These calculated values have been blurred a little, so none is exact

Q: What does approximate HSE06 give for N on O's site next to Ti on Hf's site in HfO2 in Pca21?
A: The transition level ε(2-/-) measured from the VBM is 3.93 eV.

Q: What does approximate HSE06 give for a vacant silicon site (VSi) in sinoite (Si2N2O) (remark: the host may rearrange around v_Si(-2); v_Si(-3) may not be converged; v_Si can rearrange into a lower defect)?
A: The transition level ε(3-/2-) measured from the VBM is 3.91 eV.

Q: What does approximate HSE06 give for the vacancy-fluorine pair (VSi–FC) in 4H-SiC in P6_3mc?
A: The acceptor ionization energy (-/0) is 2.55 eV.

Q: What does approximate HSE06 give for the carbon-boron pair (CN–BAl) in wurtzite AlN (remark: B_Al–C_N(+5) has rearranged away from the named sites; B_Al–C_N(+5) may not be converged; B_Al–C_N(+3) has rearranged away from the named sites)?
A: The transition level ε(3+/5+) measured from the VBM is -0.02 eV.

Q: What does approximate HSE06 give for the niobium-magnesium pair (NbZr–MgZr) in baddeleyite (ZrO2)?
A: The transition level ε(2-/-) measured from the VBM is 3.86 eV.

Q: What does approximate HSE06 give for the oxygen-oxygen pair (OC–OC) in diamond (C)?
A: The transition level ε(0/+) measured from the VBM is 1.59 eV.

Task: estimate the approximate HSE06 result for the magnesium-magnesium pair (MgIn–MgIn) in bixbyite In2O3.
Answer: transition level ε(2-/0) measured from the VBM 1.94 eV

Q: What does approximate HSE06 give for the vacancy-nitrogen pair (VO–NO) in cubic Sc2O3?
A: The transition level ε(2+/4+) measured from the VBM is 1.11 eV.

Task: estimate the approximate HSE06 result for the boron-boron pair (BBe–BBe) in α-BeO.
Answer: transition level ε(0/2+) measured from the VBM 6.16 eV

Q: What does approximate HSE06 give for a vacancy of Ge next to interstitial Li in diamond-cubic Ge in Fd-3m (remark: the atom fills the vacancy)?
A: The transition level ε(3-/2-) measured from the VBM is 0.69 eV.

Task: estimate the approximate HSE06 result for the oxygen-oxygen pair (OP–OP) in zinc blende InP.
Answer: transition level ε(0/2+) measured from the VBM 0.65 eV

Task: estimate the approximate HSE06 result for the oxygen-zirconium pair (O_i–Zr_Si) in low quartz (SiO2).
Answer: transition level ε(2-/-) measured from the VBM 4.24 eV